Approximate values from a learned model

* Bi3PS3 (space group P21/m): ML-HSE06 estimated band gap 0.7 eV
* non-crystalline Zr-B-Al (28 at.% B and 20 at.% Al, balance Zr): ML-r2SCAN (remark: a learned potential made the glass; the modulus is about 15% above a fully relaxed glass's) Young's modulus 127 GPa